Estimated by a model fitted to DFT

We ran ML-predicted r²SCAN+rVV10 on Ir(100)/KMgH3(100) (remark: this method failed a lab check: work of separation) and found that its separation work is 1.37 J/m2.